ML estimates for real and hypothetical materials (not calculations)

Calculations on MgRhSn₂ (Pnma, orthorhombic) with ML-DFT (r2SCAN) yield a ρλ of 24 ×10⁻¹⁶ Ω m².
Calculations on HfZr₂NbZn₈ (R3m, rhombohedral) with ML-DFT (r2SCAN) yield a ρλ of 23 ×10⁻¹⁶ Ω m².
With ML-DFT (r2SCAN), we obtain for NbRh6Ga5 (Immm) a ρλ of 20 ×10⁻¹⁶ Ω m².
Calculations on YMgPt (Cmcm, orthorhombic) with ML-DFT (r2SCAN) yield a ρλ of 14 ×10⁻¹⁶ Ω m².
With ML-DFT (r2SCAN), we obtain for Ti16V2SnSb3 (C2/m) a ρλ of 35 ×10⁻¹⁶ Ω m².
With ML-DFT (r2SCAN), we obtain for Te₃Zn₂Ga₃ (P6̄2m, hexagonal) a ρλ of 43 ×10⁻¹⁶ Ω m².
With ML-DFT (r2SCAN), we obtain for Au₅NiRu₄ (P4/mmm, tetragonal) a ρλ of 10 ×10⁻¹⁶ Ω m².
Calculations on MnCd₅FeRh₁₂Pb₅ (I4mm, tetragonal) with ML-DFT (r2SCAN) yield a ρλ of 24 ×10⁻¹⁶ Ω m².
Calculations on SrNdIn4 (Immm) with ML-DFT (r2SCAN) yield a ρλ of 25 ×10⁻¹⁶ Ω m².
With ML-DFT (r2SCAN), we obtain for Sr2ZnMn (Amm2) a ρλ of 31 ×10⁻¹⁶ Ω m².
Calculations on ScLaGe₄ (F4̄3m, cubic) with ML-DFT (r2SCAN) yield a ρλ of 17 ×10⁻¹⁶ Ω m².
With ML-DFT (r2SCAN), we obtain for FeNiPtB2 (Amm2) a ρλ of 17 ×10⁻¹⁶ Ω m².
With ML-r2SCAN+rVV10, we obtain for Sr2AsAg3Sb4 (I4mm) a ρλ of 24 ×10⁻¹⁶ Ω m².
Calculations on AlAg₅SbPtAu₅ (R3c, rhombohedral) with ML-DFT (r2SCAN) yield a ρλ of 16 ×10⁻¹⁶ Ω m².
With ML-DFT (r2SCAN), we obtain for ScMn₃Ga₂C₂ (P3m1, trigonal) a ρλ of 26 ×10⁻¹⁶ Ω m².
With ML-DFT (r2SCAN), we obtain for FPt₆P (Fmmm, orthorhombic) a ρλ of 16 ×10⁻¹⁶ Ω m².
Calculations on Ge₅Co (Cm, monoclinic) with ML-DFT (r2SCAN) yield a ρλ of 34 ×10⁻¹⁶ Ω m².
Calculations on VZr₃Zn₂C₂ (P3m1, trigonal) with ML-DFT (r2SCAN) yield a ρλ of 19 ×10⁻¹⁶ Ω m².
With ML-DFT (r2SCAN), we obtain for SrAg₅Zn₇ (Imm2, orthorhombic) a ρλ of 13 ×10⁻¹⁶ Ω m².
Calculations on La₂Pd₄Sn₃Al (Fmmm, orthorhombic) with ML-DFT (r2SCAN) yield a ρλ of 16 ×10⁻¹⁶ Ω m².
With ML-DFT (r2SCAN), we obtain for La₄AgIn₃ (P4/mmm, tetragonal) a ρλ of 23 ×10⁻¹⁶ Ω m².
With ML-DFT (r2SCAN), we obtain for OsNi₁₀Sb₆ (Cmce, orthorhombic) a ρλ of 21 ×10⁻¹⁶ Ω m².
With ML-DFT (r2SCAN), we obtain for Ir₃AlZn₄ (I4/mmm, tetragonal) a ρλ of 14 ×10⁻¹⁶ Ω m².
With ML-r2SCAN+rVV10, we obtain for Rh₂CS₂ (R3̄m, rhombohedral) a ρλ of 15 ×10⁻¹⁶ Ω m².
With ML-DFT (r2SCAN), we obtain for SrCu₆Te₆S (P2, monoclinic) a ρλ of 573 ×10⁻¹⁶ Ω m².
Calculations on MoPt₂Al₃ (P4/mmm, tetragonal) with ML-DFT (r2SCAN) yield a ρλ of 15 ×10⁻¹⁶ Ω m².
Calculations on MoCrSn4 (P4/mmm) with ML-DFT (r2SCAN) yield a ρλ of 46 ×10⁻¹⁶ Ω m².
Calculations on CaPb₂SbO₆ (P2₁/c, monoclinic) with ML-DFT (r2SCAN) yield a ρλ of 55 ×10⁻¹⁶ Ω m².
With ML-DFT (r2SCAN), we obtain for Ir₄Pt (I4/m, tetragonal) a ρλ of 5.2 ×10⁻¹⁶ Ω m².
With ML-DFT (r2SCAN), we obtain for Ca2Ni4Au3Ge (P-4m2) a ρλ of 16 ×10⁻¹⁶ Ω m².
Calculations on MnIrPd₆ (Fm3̄m, cubic) with ML-DFT (r2SCAN) yield a ρλ of 9 ×10⁻¹⁶ Ω m².
Calculations on Ca3Au6Si2 (Im-3m) with ML-DFT (r2SCAN) yield a ρλ of 24 ×10⁻¹⁶ Ω m².